{"compound": "a-Ge0.07Sb0.21Te0.58Se0.14", "method": "ML-r2SCAN+rVV10", "remark": "a learned potential made the glass", "mass density (ρ) [g/cm³]": 5.60}
{"compound": "a-Ta0.56Nb0.32Si0.12O2.44", "method": "ML-r2SCAN+rVV10", "remark": "a learned potential made the glass", "mass density (ρ) [g/cm³]": 5.74}
{"compound": "a-Ti0.51Nb0.26Ta0.23O2.245", "method": "ML-r2SCAN+rVV10", "remark": "a learned potential made the glass", "mass density (ρ) [g/cm³]": 5.08}
{"compound": "amorphous Ge51Ti27Si22 oxide", "method": "ML-r2SCAN+rVV10", "remark": "a learned potential made the glass", "mass density (ρ) [g/cm³]": 3.31}